Approximate values from a learned model for real and hypothetical materials (not first-principles results).

compound	symmetry	theory	shear modulus [GPa]
Hf₂Th₃W₅O₂₀	P2₁/c, monoclinic	ML-r²SCAN	88